Estimated by a model fitted to DFT

| Compound | Method | Remark | Work of separation [J/m²] |
|---|---|---|---|
| Fe (110) in contact with β-YF3-type YF3 (001) | estimated r2SCAN+rVV10 | this method failed a lab check: a work of adhesion's change between two substrates | 0.92 |
| Cu3Al (100) (Pmmn)/PdCoO2 (01-12) (R-3m) | estimated r2SCAN+rVV10 | - | 2.33 |
| YNi2 (100) (Fd-3m)/Sr3SnO (110) (Pm-3m) | estimated r2SCAN+rVV10 | - | 1.55 |
| RbHoSe2 (10-11) (R-3m)/MgSiN2 (100) (Pna21) | estimated r2SCAN+rVV10 | - | 0.68 |
| Mo2C (111) (Pbcn)/MgPd (110) (Pm-3m) | estimated r2SCAN+rVV10 | - | 2.9 |
| Pm-3m LaMg(100) on I4/mcm Mo2B(101) | estimated r2SCAN+rVV10 | - | 2.89 |
| Ni3B (001) (Pnma)/C (111) (Fd-3m) | estimated r2SCAN+rVV10 | this method failed a lab check: work of separation | 5.32 |
| Pca21 ZrO2(100) on Pnma Cd2GeAs4(001) | estimated r2SCAN+rVV10 | - | 0.63 |
| Cmcm NiB(010) on Fm-3m KCl(110) | estimated r2SCAN+rVV10 | this method failed a lab check: work of separation | 0.35 |
| PtGe2 (010) (Pnnm)/SrHfO3 (101) (Pnma) | estimated r2SCAN+rVV10 | this method failed a lab check: work of separation | 1.18 |
| Hf2Ge (112) (I4/mcm)/B6As (01-12) (R-3m) | estimated r2SCAN+rVV10 | this method failed a lab check: work of separation | 3.6 |
| Be (0001) in contact with La-terminated X1 oxyorthosilicate-type La2SiO5 (010) | estimated r2SCAN+rVV10 | this method failed a lab check: a work of adhesion's change between two substrates | 0.89 |
| ThN (100) (Fm-3m)/HfS2 (0001) (P-3m1) | estimated r2SCAN+rVV10 | this method failed a lab check: work of separation | 1.62 |
| HfC (100) (Fm-3m)/La2O3 (0001) (P-3m1) | estimated r2SCAN+rVV10 | this method failed a lab check: work of separation | 1.44 |
| P-3m1 PtTe2(0001) on Pnma SrGd2O4(001) | estimated r2SCAN+rVV10 | this method failed a lab check: work of separation | 0.47 |
| NbIr (101) (P4/mmm)/BaGeO3 (001) (P212121) | estimated r2SCAN+rVV10 | this method failed a lab check: work of separation | 1.98 |